Surrogate-model predictions

ZrSiO4 (No. 141), Va_O-mediated Te_O diffusion, zircon-type, q = 0
functional: ML-predicted r²SCAN
migration barrier: 4.34 eV

monoclinic ZrO2 (No. 14), niobium–zinc complex (Nb_Zr–Zn_Zr)
functional: ML-predicted HSE
binding energy E_b (Nb_Zr^1+ + Zn_Zr^1- ⇌ (Nb_Zr-Zn_Zr)^0, energy cost of separating the pair): 0.44 eV

c-BN, sulfur–beryllium complex (S_N–Be_i)
functional: estimated HSE
binding energy E_b (neutral pair from neutral constituents, energy cost of separating the pair): 0.32 eV

2H-MoS2 (P63/mmc), Mg on Mo's site next to Nb on Mo's site
functional: surrogate HSE
binding energy E_b (Mg_Mo^3- + Nb_Mo^1- ⇌ (Mg_Mo-Nb_Mo)^4-, energy cost of separating the pair): -1.3 eV